# Approximate values from a learned model for known or invented materials (not first-principles results)

Task: estimate the ML-r2SCAN meta-GGA result for Au3K7O2 (space group I4/mmm, #139) (temperature: 300 K).
Answer: isotopically pure lattice thermal conductivity 0.6 W/(m K)

Task: estimate the ML-r²SCAN+rVV10 result for Ga2GeSe (space group I-42d) (at 300 K).
Answer: isotopically pure lattice thermal conductivity 10 W/(m K)

Q: What does ML-r2SCAN meta-GGA give for ThInO4 (space group P21/c)?
A: The mean lattice thermal conductivity with one isotope of each element at 300 K by the Boltzmann equation in r2SCAN is 6 W/(m K).

Task: estimate the ML-r²SCAN+rVV10 result for Ca6B2Sb2S3O3 (space group P-4, #81) (temperature: 300 K).
Answer: isotopically pure lattice thermal conductivity 2.4 W/(m K)

Task: estimate the ML-r²SCAN+rVV10 result for AlBa3Te4Cl (space group Pnma, #62) (temperature: 300 K).
Answer: isotopically pure lattice thermal conductivity 0.6 W/(m K)

Q: What does ML-r²SCAN+rVV10 give for Tl2HgS2 (space group P3m1) (at 300 K)?
A: The isotopically pure lattice thermal conductivity is 0.6 W/(m K).

Q: What does ML-r2SCAN meta-GGA give for YTaO4 (yttrium tantalate) (space group P2/c, #13) (temperature: 300)?
A: The mean lattice thermal conductivity with one isotope of each element at 300 K by the Boltzmann equation in r2SCAN is 7 W/(m K).

Q: What does ML-r²SCAN+rVV10 give for GaSi2C4P (space group I-42m) (temperature: 300)?
A: The mean lattice thermal conductivity with one isotope of each element at 300 K by the Boltzmann equation in r2SCAN is 192 W/(m K).